Values estimated by a neural network for known or invented materials:

According to ML-r2SCAN+rVV10 with HSE06 band edges, the Re(0001) (P6₃/mmc)/ThCl₄(001) (I4₁/amd) interface (remark: this method failed a lab check) has an electron barrier of 1.08 eV.

At the ML-r2SCAN+rVV10 with HSE06 band edges level, the RuO₂(100) (P4₂/mnm)/BP(100) (F4̄3m) interface (remark: this method failed a lab check) shows an electron barrier of 1.50 eV.

According to ML-r2SCAN+rVV10 with HSE06 band edges, Fd-3m YNi2(110) on P3221 SiO2(01-11) (remark: this method failed a lab check) has an electron barrier of 2.45 eV.

According to ML-r2SCAN+rVV10 with HSE06 band edges, the ZrSi(010) (Cmcm)/CaSb₂O₆(112̄0) (P3̄1m) interface (remark: this method failed a lab check) has an electron barrier of 0.54 eV.

At the ML-r2SCAN+rVV10 with HSE06 band edges level, P-6m2 NbN(10-10) on P-3m1 SrMg2Bi2(0001) (remark: this method failed a lab check) shows an electron barrier of 1.15 eV.

According to ML-r2SCAN+rVV10 with HSE06 band edges, the NbN(101̄0) (P6̄m2)/TeO₂(101) (P4₁2₁2) interface (remark: this method failed a lab check) has an electron barrier of 2.10 eV.

According to ML-r2SCAN+rVV10 with HSE06 band edges, Pm-3m YbIn(100) on P63/m Si3N4(10-10) (remark: this method failed a lab check) has an electron barrier of 3.10 eV.

According to ML-r2SCAN+rVV10 with HSE06 band edges, Cmcm ZrSi2(001) on F-43m ScAuSn(110) (remark: this method failed a lab check) has an electron barrier of 0.17 eV.

According to ML-r2SCAN+rVV10 with HSE06 band edges, the Ir₄Si₅(001) (P2₁/m)/K₂PdCl₄(111) (P4/mmm) interface (remark: this method failed a lab check) has an electron barrier of 0.61 eV.

According to ML-r2SCAN+rVV10 with HSE06 band edges, the V₂AlC(0001) (P6₃/mmc)/ZnSnO₃(112̄0) (R3c) interface (remark: this method failed a lab check) has an electron barrier of -0.29 eV.

At the ML-r2SCAN+rVV10 with HSE06 band edges level, the ScNi₂(100) (Fd3̄m)/Ca₂Al₂O₅(010) (Ima2) interface (remark: this method failed a lab check) shows an electron barrier of 1.29 eV.

According to ML-r2SCAN+rVV10 with HSE06 band edges, the Co₂MnSi(110) (Fm3̄m)/BN(0001) (P6₃/mmc) interface (remark: this method failed a lab check) has an electron barrier of 2.94 eV.